ML estimates for possibly hypothetical materials (not simulated directly).

* a-HfO2–B2O3–Na2O–TiO2 (54.7 mol% HfO2, 13.7 mol% B2O3, 10.6 mol% Na2O, 21.1 mol% TiO2): ML-r2SCAN with HSE06's shift (remark: a learned potential made the glass; this method failed a lab check) predicted optical band gap E_g from the Tauc plot 4.43 eV
* a-In2O3–Al2O3–WO3–ZnO (33.3 mol% In2O3, 25.4 mol% Al2O3, 25.4 mol% WO3, 15.9 mol% ZnO): ML-r2SCAN with HSE06's shift (remark: a learned potential made the glass; this method failed a lab check) predicted optical band gap E_g from the Tauc plot 3.77 eV
* a-Ga11Ge21Si68 (at.%): ML-r2SCAN with HSE06's shift (remark: a learned potential made the glass; this method failed a lab check) predicted optical band gap E_g from the Tauc plot 1.16 eV
* amorphous Zr53Mg25Si22 oxide: ML-r2SCAN with HSE06's shift (remark: a learned potential made the glass; this method failed a lab check) predicted optical band gap E_g from the Tauc plot 5.41 eV
* a-Al2O3–ZrO2–K2O–SiO2 (33.8 mol% Al2O3, 33.8 mol% ZrO2, 13.2 mol% K2O, 19.1 mol% SiO2): ML-r2SCAN with HSE06's shift (remark: a learned potential made the glass; this method failed a lab check) predicted optical band gap E_g from the Tauc plot 5.64 eV
* amorphous Y72Mg21Si7 oxynitride with 12% N: ML-r2SCAN with HSE06's shift (remark: a learned potential made the glass; this method failed a lab check) predicted optical band gap E_g from the Tauc plot 3.93 eV
* amorphous In21Ge10Se39S30: ML-r2SCAN with HSE06's shift (remark: a learned potential made the glass; this method failed a lab check) predicted optical band gap E_g from the Tauc plot 1.72 eV
* a-TiO2–SiO2–Ta2O5 (84.8 mol% TiO2, 10.5 mol% SiO2, 4.7 mol% Ta2O5): ML-r2SCAN with HSE06's shift (remark: a learned potential made the glass; this method failed a lab check) predicted optical band gap E_g from the Tauc plot 4.10 eV